Surrogate-model predictions for known or invented materials (not calculations)

At the ML-DFT (r2SCAN) level, La3O9WY [P63, No. 173] shows a predicted VBM–CBM gap of 3.69 eV.

At the ML-DFT (r2SCAN) level, CN8Zr7 [C2/m, No. 12] shows a predicted VBM–CBM gap of 0.21 eV.